Learned estimates of DFT results for materials that may not exist (not simulated directly)

formula	space group	case	functional	remark	result
Y₁₁PaTa₃MoO₂₈	P2	antisite Ta on the Mo sublattice (Ta_{Mo}), in the growth that favours it most	ML-r²SCAN with HSE06 band edges	further charges may be stable	defect formation enthalpy with the Fermi energy at midgap -0.1 eV
Mg₂Al₂Se₅	P3̄m1	Cu-for-Mg substitution (Cu_{Mg}), in the growth that favours it most	ML-r²SCAN+rVV10 with HSE06 band edges	further charges may be stable	defect formation enthalpy with the Fermi energy at midgap 0.5 eV
AlN	P4₂/mnm	Ag-for-Al substitution (Ag_{Al}), in the growth that favours it most	ML-r²SCAN with HSE06 band edges	further charges may be stable	defect formation enthalpy with the Fermi energy at midgap 5.1 eV
AgRhO₂	R3̄m	Sr-for-Ag substitution (Sr_{Ag}), in the growth that favours it most	ML-r²SCAN with HSE06 band edges	further charges may be stable	defect formation enthalpy with the Fermi energy at midgap 3.0 eV
Y₃ScO₆	Ia3̄	Zn-for-O substitution (Zn_{O})	an ML model of the study of a defect (r²SCAN, against HSE06's band edges)	further charges may be stable	defect formation energy for a midgap Fermi level, minimized over the allowed atomic chemical potentials 1.6 eV
Te₂Se	P6₃mc	P-for-Se substitution (P_{Se}), in the growth that favours it most	ML-r²SCAN+rVV10 with HSE06 band edges	further charges may be stable	defect formation enthalpy with the Fermi energy at midgap 1.0 eV
Ac₂O₃	Ia3̄	Hf-for-Ac substitution (Hf_{Ac}), in the growth that favours it most	ML-r²SCAN with HSE06 band edges	further charges may be stable	defect formation enthalpy with the Fermi energy at midgap -0.8 eV
Bi2TeO6	Pbcn	interstitial Cl	an ML model of the study of a defect (r²SCAN, against HSE06's band edges)	further charges may be stable	defect formation energy for a midgap Fermi level, minimized over the allowed atomic chemical potentials 3.5 eV
Al₅As₃S₃	Pmm2	antisite S on the As sublattice (S_{As}), in the growth that favours it most	ML-r²SCAN with HSE06 band edges	further charges may be stable	defect formation enthalpy with the Fermi energy at midgap 0.3 eV
PbZrO₃	Pbam	H at an interstitial site (Hᵢ)	an ML model of the study of a defect (r²SCAN, against HSE06's band edges)	further charges may be stable	defect formation energy for a midgap Fermi level, minimized over the allowed atomic chemical potentials 0.7 eV
Ga3BP4	I-42m	interstitial Ga, in the growth that favours it most	ML-r²SCAN with HSE06 band edges	further charges may be stable	defect formation enthalpy with the Fermi energy at midgap 4.1 eV
B3 MgTe	-	Al-for-Mg substitution (Al_{Mg})	an ML model of the study of a defect (r²SCAN+rVV10, against HSE06's band edges)	further charges may be stable	defect formation energy for a midgap Fermi level, minimized over the allowed atomic chemical potentials 0.1 eV
Sc₂Cd₂InAgS₉	P1̄	S vacancy (V_{S}), in the growth that favours it most	ML-r²SCAN with HSE06 band edges	further charges may be stable	defect formation enthalpy with the Fermi energy at midgap 0.7 eV
CaMoO4	I41/a	interstitial Mo, in the growth that favours it most	ML-r²SCAN with HSE06 band edges	further charges may be stable	defect formation enthalpy with the Fermi energy at midgap 0.9 eV
Lu3RhO6	R-3	Zr on Lu's site	an ML model of the study of a defect (r²SCAN+rVV10, against HSE06's band edges, with one trapped carrier's self-interaction removed)	further charges may be stable	defect formation energy for a midgap Fermi level, minimized over the allowed atomic chemical potentials 1.0 eV
Ba₄Ti₃O₁₀	Fmm2	La-for-Ba substitution (La_{Ba}), in the growth that favours it most	ML-r²SCAN with HSE06 band edges	further charges may be stable	defect formation enthalpy with the Fermi energy at midgap -1.7 eV
HgBi₂Se₄	Cccm	Se vacancy (V_{Se}), in the growth that favours it most	ML-r²SCAN+rVV10 with HSE06 band edges	further charges may be stable	defect formation enthalpy with the Fermi energy at midgap 0.5 eV
CdIn₃AsSe₄	C222₁	Ni-for-As substitution (Ni_{As}), in the growth that favours it most	ML-r²SCAN+rVV10 with HSE06 band edges	further charges may be stable	defect formation enthalpy with the Fermi energy at midgap 1.9 eV
Tl₂HfSe₃	P2₁/m	vanadium-for-Hf substitution, in the growth that favours it most	ML-r²SCAN+rVV10 with HSE06 band edges	further charges may be stable	defect formation enthalpy with the Fermi energy at midgap 0.0 eV
ordered Mg₀.₈Cd₀.₂S	I4̄m2	Li-for-Mg substitution (Li_{Mg}), in the growth that favours it most	ML-r²SCAN with HSE06 band edges	further charges may be stable	defect formation enthalpy with the Fermi energy at midgap 0.3 eV
ZnF2	P42/mnm	interstitial H, in the growth that favours it most	ML-r²SCAN with HSE06 band edges	further charges may be stable	defect formation enthalpy with the Fermi energy at midgap 0.6 eV
Hg2As3P	Cmc21	interstitial Mg, in the growth that favours it most	ML-r²SCAN with HSE06 band edges	further charges may be stable	defect formation enthalpy with the Fermi energy at midgap 1.4 eV
K₂SeS₄	P4₁2₁2	N-for-Se substitution (N_{Se}), in the growth that favours it most	ML-r²SCAN+rVV10 with HSE06 band edges	further charges may be stable	defect formation enthalpy with the Fermi energy at midgap 2.7 eV
La₇In₈BO₂₄	P6₃	In vacancy (V_{In}), in the growth that favours it most	ML-r²SCAN with HSE06 band edges	further charges may be stable	defect formation enthalpy with the Fermi energy at midgap 2.9 eV
Li₄Y₃BiSe₈	R3̄m	Hg-for-Li substitution (Hg_{Li})	an ML model of the study of a defect (r²SCAN+rVV10, against HSE06's band edges)	further charges may be stable	defect formation energy for a midgap Fermi level, minimized over the allowed atomic chemical potentials 0.6 eV
BaIn₂O₄	P2₁/c	K at an interstitial site (Kᵢ), in the growth that favours it most	ML-r²SCAN with HSE06 band edges	further charges may be stable	defect formation enthalpy with the Fermi energy at midgap 1.8 eV
Sn₂P₂Se₆	P2₁/c	Br-for-Se substitution (Br_{Se}), in the growth that favours it most	ML-r²SCAN+rVV10 with HSE06 band edges	further charges may be stable	defect formation enthalpy with the Fermi energy at midgap 0.9 eV
OsTiO₄	P1̄	Ga-for-Ti substitution (Ga_{Ti}), in the growth that favours it most	ML-r²SCAN with HSE06 band edges	further charges may be stable	defect formation enthalpy with the Fermi energy at midgap 0.4 eV
ordered Al₀.₇₅Ga₀.₂₅As	P4̄3m	Al self-interstitial (Alᵢ), in the growth that favours it most	ML-r²SCAN+rVV10 with HSE06 band edges	further charges may be stable	defect formation enthalpy with the Fermi energy at midgap 3.2 eV
ordered Cd₀.₈Zn₀.₂Te	R3m	In-for-Cd substitution (In_{Cd}), in the growth that favours it most	ML-r²SCAN+rVV10 with HSE06 band edges	further charges may be stable	defect formation enthalpy with the Fermi energy at midgap 0.0 eV
BaY₂Si₂O₇F₂	P1̄	O vacancy (V_{O}), in the growth that favours it most	ML-r²SCAN with HSE06 band edges	further charges may be stable	defect formation enthalpy with the Fermi energy at midgap 1.1 eV
Ag₂MgGeS₄	Pc	antisite Mg on the Ag sublattice (Mg_{Ag}), in the growth that favours it most	ML-r²SCAN with HSE06 band edges	further charges may be stable	defect formation enthalpy with the Fermi energy at midgap 0.4 eV